Estimated by a model fitted to DFT

| Formula | Functional | Remark | W_sep [J m-2] |
|---|---|---|---|
| Pm-3m YPt3(110) on Fm-3m VH2(111) | ML-r2SCAN+rVV10 | - | 3.1 |
| ScRh₃(100) on top of rhombohedral LaAlO₃(01-12) | ML-r2SCAN+rVV10 | this method failed a lab check: work of separation | 1.5 |
| AuZn(110) on top of Si₂N₂O(010) | ML-r2SCAN+rVV10 | this method failed a lab check: work of separation | 1.5 |
| ScPd₃(100) on top of PdSb₂(100) | ML-r2SCAN+rVV10 | - | 2.5 |
| Nb₂C(01−11) with a K(110) overlayer | ML-r2SCAN+rVV10 | this method has passed no lab check, and failed one on pairs that react | 0.9 |
| Cu(100) on top of PaIr₃(100) | ML-r2SCAN+rVV10 | - | 4.1 |
| SrBiO₃(011) on top of SiC(111)B [F-43m] | ML-r2SCAN+rVV10 | - | 2.7 |
| SiTe₂(0001) on top of TeO₂(110) | ML-r2SCAN+rVV10 | this method failed a lab check: work of separation | 0.2 |
| Ti₂AlC(0001) on top of LuMg(100) | ML-r2SCAN+rVV10 | - | 2.8 |
| IrO₂(110) on top of Ti₃AlN(100) | ML-r2SCAN+rVV10 | - | 4.7 |
| Cu₃Al(001) on top of ZrTe(11-20) | ML-r2SCAN+rVV10 | - | 1.8 |
| HoRh(111) on top of TiRu(111) | ML-r2SCAN+rVV10 | - | 4.1 |
| BaF₂(111) with a Ca(111) overlayer | ML-r2SCAN+rVV10 | this method failed a lab check: a work of adhesion's change between two substrates | 0.5 |
| ZnO(11-20) on top of BeAl₂O₄(101) | ML-r2SCAN+rVV10 | - | 1.7 |
| CrB(021) on top of TaS₂(0001) | ML-r2SCAN+rVV10 | - | 2.8 |
| YNiSb(110) on top of CdZnTe₂(100) [zincblende (110)] | ML-r2SCAN+rVV10 | - | 1.6 |
| Hf(0001) on top of InAs(110) | ML-r2SCAN+rVV10 | this method failed a lab check: work of separation | 2.3 |
| Mo₃Al₂C(110) on top of ScAlN₂(110) [wurtzite (10-10)] | ML-r2SCAN+rVV10 | this method failed a lab check: work of separation | 2.8 |
| t-ZrO₂(001) on top of Bi₂Se₃(0001) | ML-r2SCAN+rVV10 | - | 0.3 |
| VN(100) on top of HfN(100) | ML-r2SCAN+rVV10 | - | 2 |
| TiSi₂(010) [Fddd] on top of FeNi₃(111) | ML-r2SCAN+rVV10 | - | 4.1 |
| KF(100) on top of MgSiN₂(100) | ML-r2SCAN+rVV10 | - | 0.9 |
| Fm-3m NiSi2(111) on Pm-3m Sc3InN(100) | ML-r2SCAN+rVV10 | - | 2.8 |
| TiSi₂(010) [Cmcm] on top of CoAl₂O₄(100) | ML-r2SCAN+rVV10 | this method failed a lab check: work of separation | 2.3 |